## hexagonal CrP2Se7Tl (space group P-6, No. 174), chromium self-interstitial (Cr_i)
ML-r²SCAN+rVV10 with HSE06 band edges results
remark: further charges may be stable
transition level above valence band (+1/0): 1.4 eV

## PbS (space group Fm-3m), F on S's site
ML-r²SCAN+rVV10 with HSE06 band edges results
remark: further charges may be stable
transition level above valence band (+1/0): 0.7 eV

## orthorhombic Cr5HfO27Pb5Ti4 (space group P212121, No. 19), substitutional tantalum on the hafnium site (TaHf)
ML-HSE06 hybrid DFT results
remark: further charges may be stable
transition level above valence band (+1/0): 1.8 eV

## cubic Cd3MgO4 (space group P-43m, No. 215), substitutional chlorine on the oxygen site (ClO)
ML-HSE06 hybrid DFT results
remark: further charges may be stable
transition level above valence band (+1/0): 1.8 eV

## tetragonal As5Co5Ta4 (space group I-4, No. 82), substitutional phosphorus on the arsenic site (PAs)
ML-HSE06 hybrid DFT results
remark: further charges may be stable
transition level above valence band (+1/0): 0.7 eV

## orthorhombic Ba2Bi2Ca (space group Cmc21, No. 36), substitutional gallium on the barium site (GaBa)
ML-DD-RSH-CAM results
remark: further charges may be stable
transition level above valence band (+1/0): 0.8 eV

## BaHf(VO4)2 (space group C2/m), Cl on O's site
ML-HSE06 hybrid DFT results
remark: further charges may be stable
transition level above valence band (+1/0): 3.0 eV

## orthorhombic F3La (space group Pnma, No. 62), fluorine vacancy defect (VF)
ML-DD-RSH-CAM results
remark: further charges may be stable
transition level above valence band (+1/0): 8.5 eV

## BaSnO3 (space group Pm-3m), interstitial H
ML-HSE06 hybrid DFT results
remark: further charges may be stable
transition level above valence band (+1/0): 2.5 eV

## tetragonal H2S3Si2 (space group P-421c, No. 114), hydrogen-on-sulfur antisite defect (HS)
ML-DD-RSH-CAM results
remark: further charges may be stable
transition level above valence band (+1/0): 2.5 eV

## MgGeN2 (space group I-42d), interstitial Ge
ML-r²SCAN with HSE06 band edges results
remark: further charges may be stable
transition level above valence band (+1/0): 3.2 eV

## Cs3PdH5 (space group P4/mbm), interstitial Li
ML-HSE06 hybrid DFT results
remark: further charges may be stable
transition level above valence band (+1/0): 3.0 eV

## monoclinic AlCuOS (space group P21/c, No. 14), substitutional magnesium on the copper site (MgCu)
ML-HSE06 hybrid DFT results
remark: further charges may be stable
transition level above valence band (+1/0): 2.3 eV

## K2UTeO7 (space group P21/c), Ba on K's site
ML-HSE06 hybrid DFT results
remark: further charges may be stable
transition level above valence band (+1/0): 2.8 eV

## orthorhombic Al4O4Si (space group Cmc21, No. 36), oxygen-on-silicon antisite defect (OSi)
ML-r²SCAN with HSE06 band edges results
remark: further charges may be stable
transition level above valence band (+1/0): 1.3 eV

## rhombohedral Ca3O6W (space group R-3, No. 148), oxygen vacancy defect (VO)
ML-DD-RSH-CAM results
remark: further charges may be stable
transition level above valence band (+1/0): 5.3 eV